Learned estimates of DFT results for possibly hypothetical materials:

Crystal & Space group & System & Functional & Ionization energy [eV] \\
\hline
Ac4CuO7 & C2/m & (10-1) surface, from the bulk band edges & ML-hybrid DFT (HSE06) & 4.9 \\